Surrogate-model predictions

{"formula": "F-43m GaP(110) on Pnnm InS(010)", "xc": "ML-estimated r2SCAN+rVV10", "work of separation [J/m2]": 1.28}
{"formula": "Cmcm TaB(010) on P42/mnm GeO2(101)", "xc": "ML-estimated r2SCAN+rVV10", "remark": "this method failed a lab check: work of separation", "work of separation [J/m2]": 4.31}
{"formula": "magnesium sulfide (100) with a cubic lanthanum(100) overlayer", "xc": "ML-estimated r2SCAN+rVV10", "remark": "this method failed a lab check: work of separation", "work of separation [J/m2]": 1.17}
{"formula": "aluminum antimonide (110) with a trigonal silica(01-11) overlayer", "xc": "ML-estimated r2SCAN+rVV10", "work of separation [J/m2]": 0.8}